Estimated by a model fitted to DFT

{"formula": "3C-SiC", "sg": "F-43m", "case": "Ga on Si's site next to O on C's site", "xc": "ML-predicted hybrid DFT (HSE06)", "binding energy (positive if they attract) (Ga_Si(-1) + O_C(+2) → Ga_Si–O_C(+1)) [eV]": 1.81}
{"formula": "beta-Ga2O3", "sg": "C2/m", "case": "La on Ga's site next to a vacancy of O", "xc": "estimated hybrid DFT (HSE06)", "binding energy (positive if they attract) (La_Ga(0) + v_O(+2) → La_Ga–v_O(+2)) [eV]": 0.8}
{"formula": "wurtzite gallium mononitride", "sg": "P6_3mc, No. 186", "case": "O interstitial defect next to Cd incorporated on the Ga sublattice (O_i–Cd_Ga)", "xc": "surrogate hybrid DFT (HSE06)", "binding energy (positive if they attract) (Fermi level at the valence band's top) [eV]": 0.7}
{"formula": "zinc-blende gallium monoarsenide", "case": "Cl incorporated on the As sublattice next to antisite As on the Ga sublattice (ClAs–AsGa)", "xc": "ML-predicted hybrid DFT (HSE06)", "binding energy (positive if they attract) (As_Ga(0) + Cl_As(+2) → As_Ga–Cl_As(+2)) [eV]": 1.24}
{"formula": "monoclinic hafnium dioxide", "case": "Ta incorporated on the Hf sublattice next to As incorporated on the O sublattice (TaHf–AsO)", "xc": "ML-hybrid DFT (HSE06)", "binding energy (positive if they attract) (As_O(-1) + Ta_Hf(+1) → As_O–Ta_Hf(0)) [eV]": 0.75}
{"formula": "alpha-quartz silicon(IV) oxide", "sg": "P3_221, No. 154", "case": "Sn incorporated on the Si sublattice next to Ba incorporated on the Si sublattice (SnSi–BaSi)", "xc": "ML-predicted hybrid DFT (HSE06)", "binding energy (positive if they attract) (between neutral defects) [eV]": 0.86}
{"formula": "B1 magnesium monoxide", "case": "Mn incorporated on the Mg sublattice next to In incorporated on the Mg sublattice (MnMg–InMg)", "xc": "ML-predicted hybrid DFT (HSE06)", "binding energy (positive if they attract) (In_Mg(+1) + Mn_Mg(+2) → In_Mg–Mn_Mg(+3)) [eV]": -0.81}
{"formula": "corundum (aluminium oxide)", "case": "In incorporated on the Al sublattice next to C incorporated on the O sublattice (InAl–CO)", "xc": "ML-estimated hybrid DFT (HSE06)", "binding energy (positive if they attract) (C_O(-2) + In_Al(0) → C_O–In_Al(-2)) [eV]": 0.79}
{"formula": "baddeleyite (zirconium oxide)", "case": "O self-interstitial next to Ga incorporated on the Zr sublattice (O_i–Ga_Zr)", "xc": "ML-estimated hybrid DFT (HSE06)", "binding energy (positive if they attract) (Ga_Zr(-1) + O_i(-2) → Ga_Zr–O_i(-3)) [eV]": 0.01}
{"formula": "c-elemental silicon", "case": "Mn interstitial defect next to substitutional Pt (Mn_i–Pt_Si)", "xc": "ML-hybrid DFT (HSE06)", "binding energy (positive if they attract) (Pt_Si(0) + Mn_i(+1) → Pt_Si–Mn_i(+1)) [eV]": 1.27}
{"formula": "beta-trisilicon tetranitride", "sg": "P6_3/m, No. 176", "case": "Sn incorporated on the Si sublattice next to B incorporated on the Si sublattice (SnSi–BSi)", "xc": "surrogate hybrid DFT (HSE06)", "binding energy (positive if they attract) (B_Si(0) + Sn_Si(0) → B_Si–Sn_Si(0)) [eV]": 0.32}
{"formula": "rutile tin(IV) oxide", "sg": "P4_2/mnm, No. 136", "case": "O self-interstitial next to Nb incorporated on the Sn sublattice (O_i–Nb_Sn)", "xc": "ML-estimated hybrid DFT (HSE06)", "binding energy (positive if they attract) (between neutral defects) [eV]": 1.28}
{"formula": "carbon", "sg": "Fd-3m, No. 227", "case": "substitutional Si next to substitutional I (SiC–IC)", "xc": "ML-predicted hybrid DFT (HSE06)", "binding energy (positive if they attract) (I_C(+1) + Si_C(0) → I_C–Si_C(+1)) [eV]": -0.37}